compound & symmetry & theory & η_max of an ideal 0.5 μm thick solar cell (direct transitions only) [%] \\
\hline
RbNa2TlCl6 & #146 & ML-r2SCAN+rVV10 shifted to the HSE06 gap & 0.4 \\
LuScNb2O7 & #58 & ML-r2SCAN shifted to the HSE06 gap & 26.6 \\
Cs2Al(SeO4)F3 & P21/c & ML-r2SCAN+U shifted to the HSE06 gap & 0.0 \\
Cd3InGa2As3S3 & #25 & ML-r2SCAN shifted to the HSE06 gap & 27.5 \\
C18H14AuCl2PSe & P-1 & ML-r2SCAN+rVV10 shifted to the HSE06 gap & 0.9 \\
RbNaPbCl6 & P312 & ML-r2SCAN+rVV10 shifted to the HSE06 gap & 3.4 \\
TiVP3O12 & #115 & ML-r2SCAN shifted to the HSE06 gap & 8.6 \\
C12H8Cl2AuO8P & #2 & ML-r2SCAN+rVV10 shifted to the HSE06 gap & 1.5 \\
Li2HgSeBr2 & #36 & ML-r2SCAN+rVV10 shifted to the HSE06 gap & 0.3 \\
K2In2SnS6 & C2/m & ML-r2SCAN shifted to the HSE06 gap + spin-orbit coupling & 5.1 \\
Ag2LiVF6 & #164 & ML-r2SCAN+U+rVV10 shifted to the HSE06 gap & 0.5 \\
RbSn2(PO4)3 & #167 & ML-r2SCAN shifted to the HSE06 gap & 0.0 \\
Rb2CuLiCl6 & #139 & ML-r2SCAN+rVV10 shifted to the HSE06 gap & 26.3 \\
FrK3H4 & #139 & ML-r2SCAN+rVV10 shifted to the HSE06 gap & 1.5 \\
AgHgPaCl6 & P-31c & ML-r2SCAN+rVV10 shifted to the HSE06 gap & 15.7 \\
BiAsTeS2 & #160 & ML-r2SCAN shifted to the HSE06 gap + spin-orbit coupling & 17.2 \\